ML estimates for real and hypothetical materials (not simulated directly)

chalcopyrite AgInTe2(110) with an orthorhombic CaTiO3(100) overlayer was studied in ML-r²SCAN+rVV10 with HSE06 band edges, where its valence band offset of the film with respect to the substrate equals -3.00 eV.
Within ML-r2SCAN meta-GGA, HfW on amorphous HfO2 (remark: a learned potential made the glass) is found to have an unrelaxed W_sep of 3.71 J/m2.
Within ML-r²SCAN+rVV10 with HSE06 band edges, the cubic HfN(100)/tetragonal MgF2(101) interface (remark: this method failed a lab check) is found to have an n-type SBH of 1.69 eV.
A neutral missing Ga atom (v_Ga) in tetragonal double perovskite Sr2GaSbO6 (Ga-rich) was studied in ML-r2SCAN meta-GGA, where its formation energy equals 9.60 eV.
Within ML-r2SCAN meta-GGA, Mg5 Rh1 Si1 in P4/mmm is found to have a G of 37.1 GPa.
The (001) surface of SrAgF4 in I41/a (from the bulk band edges) was studied in ML-r2SCAN meta-GGA, where its ionization potential (IP) equals 7.47 eV.
Within ML-r²SCAN+rVV10, 1L MoTe2 in contact with NbC(100) is found to have an unrelaxed work of adhesion of 0.74 J/m2.
Ca1 Li4 Mn2 Se8 Sn1 in Ima2 was studied in ML-HSE06 hybrid DFT, where its formation energy equals -1.10 eV per atom.